# Neural-network predictions (not first-principles results)

| Formula | Symmetry | Case | Theory | Remark | Result |
|---|---|---|---|---|---|
| PbTl2K2Cl6 | C2/m | - | ML-HSE06 hybrid DFT | - | predicted band gap 4.11 eV |
| Pt7B3 | P63mc | - | ML-r2SCAN meta-GGA | - | plasma frequency 3.93 eV |
| Au2Pd3Cd4Zn | I4/mmm | - | ML-r2SCAN meta-GGA | - | bulk modulus 121 GPa |
| Cs3Ca2F7 | I4/mmm | O on F's site, in the growth that favours it most | ML-r2SCAN with HSE06 band edges | further charges may be stable | formation energy with Fermi level in mid gap 1.48 eV |
| (1-11) Fe6TiTaCaO13 surface | P1 | - | ML-r2SCAN+U+rVV10 | - | ionization potential 4.71 eV |
| PtGe contact on InGaP2(001) | - | - | ML-r2SCAN meta-GGA | - | interface energy 0.66 J/m² |
| TiSr2Te4 | Pbam | - | ML-r2SCAN+rVV10 | - | shear modulus 17.7 GPa |
| ML GaTe in contact with ZrC(100) | - | - | ML-r2SCAN+rVV10 | - | unrelaxed work of separation 0.44 J/m² |
| Sr6TeSe5 | C2/m | - | ML-r2SCAN meta-GGA | - | electronic permittivity by r2SCAN 4.80 |
| Cu4Fe6Sr5S13 | Pm | - | ML-r2SCAN and PBEsol+U | - | static permittivity 19.8 |
| ErLiO2 | I-42d | temp. 300 K | ML-r2SCAN meta-GGA | - | isotopically pure lattice thermal conductivity 7.7 W/(m K) |
| P2O9Pt2 | R-3m | - | ML-HSE06, on the structure from r2SCAN | - | electronic permittivity in HSE06 4.11 |